Output of a DFT surrogate for known or invented materials (not first-principles results)

With ML-r²SCAN+rVV10, we obtain for Be2SnAs4 [Pnma] a hole effective mass m_p* of 0.36 m0.
Calculations on NiScAlO4 [No. 91] with ML-r²SCAN+U yield a hole effective mass m_p* of 5.4 m0.
With ML-r²SCAN+rVV10, we obtain for BiGa3O6 [No. 33] a hole effective mass m_p* of 5.3 m0.
With ML-DFT-r2SCAN, we obtain for calcium metaantimonate [No. 162] a hole effective mass m_p* of 5.3 m0.
Calculations on C12H10Cl2Cu2B2 [No. 14] with ML-r²SCAN+rVV10 yield a hole effective mass m_p* of 8.3 m0.
With ML-DFT-r2SCAN, we obtain for YZn3InSeO7 [No. 164] a hole effective mass m_p* of 2.54 m0.
Calculations on CuInHfTe2S [Cmcm] with ML-DFT-r2SCAN yield a hole effective mass m_p* of 0.301 m0.
With ML-r²SCAN+U, we obtain for GeSc2O4 [Ima2] a hole effective mass m_p* of 1.70 m0.
With ML-DFT-r2SCAN, we obtain for ordered Na0.5Li1.5YErS4 [No. 11] a hole effective mass m_p* of 1.05 m0.
With ML-DFT-r2SCAN, we obtain for ordered Ca0.75Sr0.25Po [No. 221] a hole effective mass m_p* of 0.47 m0.
With ML-DFT-r2SCAN, we obtain for CsKCa2H2Br4 [Pc] a hole effective mass m_p* of 8.0 m0.
With ML-DFT-r2SCAN, we obtain for strontium gallate [No. 62] a hole effective mass m_p* of 3.9 m0.
With ML-r²SCAN+U, we obtain for SiMn(BO3)2 [No. 148] a hole effective mass m_p* of 7.4 m0.
With ML-r²SCAN+rVV10, we obtain for Tl2HfF6 [Fm-3m] a hole effective mass m_p* of 1.91 m0.
Calculations on CsSmHgTe3 [No. 12] with ML-r²SCAN+rVV10 yield a hole effective mass m_p* of 0.58 m0.
With ML-r²SCAN+U, we obtain for Mn4OF6 [No. 137] a hole effective mass m_p* of 8.0 m0.
With ML-DFT-r2SCAN, we obtain for RbClO2 [No. 63] a hole effective mass m_p* of 2.66 m0.
Calculations on V2Fe2NiW2O12 [P-1] with ML-r²SCAN+U yield a hole effective mass m_p* of 13.0 m0.
With ML-DFT-r2SCAN, we obtain for caesium carbonate [No. 62] a hole effective mass m_p* of 11.9 m0.
Calculations on CsRbAg2MoSO8 [No. 159] with ML-DFT-r2SCAN yield a hole effective mass m_p* of 5.1 m0.
With ML-DFT-r2SCAN, we obtain for La3Si6N11 [P4bm] a hole effective mass m_p* of 1.48 m0.
With ML-DFT-r2SCAN, we obtain for BaYBS4 [P21/m] a hole effective mass m_p* of 0.83 m0.
With ML-DFT-r2SCAN, we obtain for scandium niobate [No. 15] a hole effective mass m_p* of 2.18 m0.
Calculations on BiCr2O2(PO4) [Pnma] with ML-DFT-r2SCAN yield a hole effective mass m_p* of 8.3 m0.